Rough figures, taken from calculations and perturbed at random.

Here the metastable trap depth Ec − Et (-/2-) for Al replacing Hf adjacent to Y replacing Hf in monoclinic hafnium(IV) oxide is given by approximate HSE06 as 4.5 eV.
Evaluating the ΦBn shift for interstitial Ga in the amorphous film of an a-Ti0.50(Si,Ge)0.50/Si0.5Ge0.5 contact (site 1, 3 Ge and 2 Si neighbors, sample 15) with approximate r²SCAN (VASP, relaxed) gives about -0.21 eV.
Within the approximate r2SCAN approximation, the Gibbs free energy of grain boundary segregation for the Sb impurity in W at T = 400 K takes the value -1.94 eV.
Note on TiO(20-1) on top of AlSb(100) (remark: this method failed a lab check: work of separation): work of separation (WoS) with approximate r²SCAN+rVV10 is 1.6 J/m2.
In this work, the energy of segregation from the bulk for sample 4 of the contact of amorphous Ti0.33(Si,Ge)0.67 on Si0.5Ge0.5 with Ge replaced by S at plane 4, site 3 (1 Ge and 3 Si neighbours) at the approximate r²SCAN (Ansatz, on VASP's structure) level is about -0.32 eV.
Entry for Hf on In's site next to Zn on Ga's site in InGaZnO4 (P2/m, an ordered alloy): approximate HSE06 E_bind (energy cost of separating the pair) for EF at the VBM = 0.15 eV.
The table lists the approximate r²SCAN+rVV10 with HSE06 band edges n-type Schottky barrier for Ag(111) on SiO2(100) (rutile structure) as about 2.07 eV.
[approximate PBE0] The trap level Et − Ev (+/0) for Mg replacing Si adjacent to P replacing Si in beta-trisilicon tetranitride (P63/m) is 0.8 eV.
The entry for P replacing Si adjacent to an O interstitial in α-quartz silicon(IV) oxide records the approximate HSE06 trap depth Ec − Et (0/-) as about 4.41 eV.
Question: For Ga replacing Si adjacent to P replacing Si in α-quartz silicon(IV) oxide, what is the E_bind (energy cost of separating the pair) for (Ga(Si)–P(Si))⁺ from Ga(Si)⁰ + P(Si)⁺ in approximate HSE06? Answer: about 0.68 eV.
We consider Hf on Si's site next to S on O's site in alpha-quartz SiO2 (P3221), for which the approximate HSE06 metastable trap depth Ec − Et (0/-) is 0.09 eV.
Using approximate HSE06 with spin–orbit coupling, we find that the conduction band offset ΔEc (positive if lower in Zn0.25Cd0.5625Mg0.1875Se) for Zn0.25Cd0.5625Mg0.1875Se/MgSe on InP(001) is 0.63 eV.
In approximate HSE06, the trap depth Ec − Et (0/-) associated with a substitutional Al atom adjacent to a C interstitial in cubic diamond (carbon) is 2.58 eV.
For reference, the approximate HSE06 E_bind (energy cost of separating the pair) for neutral defects for Zn on Sn's site next to Zn on Sn's site in rutile SnO2 (P42/mnm) (remark: the host may rearrange around Zn_Sn–Zn_Sn(0)) is about 1.9 eV.
The value we adopt for the approximate r²SCAN (VASP, unrelaxed) ΦBn shift of the S-on-Si defect in atomic layer 1 (site 1, next to 4 Si atoms) of the Si/amorphous Ti0.33Si0.67 junction, sample 2 is -0.25 eV.
Property: Gibbs free energy of grain boundary segregation; system: the Pd impurity in Cu at T = 550 K; approximate r2SCAN value: about -0.3 eV.
In the case of I4/mmm Ba2ZnN2(001) on Fd-3m Ge(100), the conduction band offset ΔEc (positive if lower in Ge) from approximate r²SCAN+rVV10 with HSE06 band edges is about -0.64 eV.
The short answer is that the approximate HSE06 trap level Et − Ev (+/0) for N replacing O adjacent to a vacant O site in hexagonal lanthanum sesquioxide (P-3m1) (remark: a level of N_O–v_O may be missing) is about 4.2 eV.
